Neural-network predictions for possibly hypothetical materials

Li2Cd2TeP6Br (space group P21) was studied in ML-r2SCAN+rVV10, where its vibrational free energy (600 K) equals -138 meV/atom.